Estimates from a network trained on simulations for known or invented materials (not first-principles results)

Compound & Symmetry & Theory & Remark & Result \\
\hline
TbBiO$_{2}$Cl$_{2}$ & P4/nmm, tetragonal & ML-HSE06 & 4f levels left out & predicted band gap 3.83 eV \\
YOF & R$\bar{3}$m, rhombohedral & ML-r2SCAN & - & static permittivity 11.9 \\